# Machine-learning estimates

ML-r²SCAN gives Mg2AlGa8 (P4/mmm) a ratio of bulk to shear moduli (K/G) of 4.17. ML-r²SCAN predicts that scheelite-type GeHfO4 has an electronic dipole polarizability of 7.8 Å³ per formula unit. ML-r²SCAN gives HfIn2Ir3Mg3Y4 (Cmmm, no. 65) a root-mean-square Fermi velocity of 3.88 ×10⁵ m/s. ML-r²SCAN+rVV10 gives AcHTe (P-6m2, no. 187) an electron effective mass for density of states calculations of 0.54 m0.